Estimated by a model fitted to DFT

Task: estimate the ML-estimated HSE06 result for F on the O site next to Na replacing a Hf atom in HfO2 (space group Pca21) (remark: shallow levels aren't counted).
Answer: position of the +2/+1 level above the VBM 0.46 eV

Q: What does ML-HSE06 give for interstitial Co as a nearest neighbour of Sb at a site normally held by Si in diamond cubic Si (space group Fd-3m) (remark: shallow levels aren't counted)?
A: The ε(+2/+1) − E_V is 0.74 eV.

Q: What does ML-estimated HSE06 give for N occupying one C site and an interstitial Co atom side by side in 4H-SiC (remark: shallow levels aren't counted)?
A: The energy of the +1/0 transition above the valence band top is 2.31 eV.